Properties predicted by machine learning for possibly hypothetical materials (not simulated directly)

## NaCl(110) (rock salt structure)/NiAl(110) interface
ML-r²SCAN+rVV10 results
remark: this method failed a lab check
interface separation energy: 0.4 J/m²

## strontium tungsten nitride SrWN3 [P1]
ML-HSE06 with spin-orbit coupling where it matters, over all directions results
conduction-band effective mass: 1.1 m_0